Neural-network predictions for materials that may not exist (not first-principles results).

## Zr9Ga10C7 (C2/m)
ML-DFT (r2SCAN) results
lowest plasmon frequency: 16.9 eV

## La2As (P-62m)
ML-DFT (r2SCAN) results
lowest plasmon frequency: 12.1 eV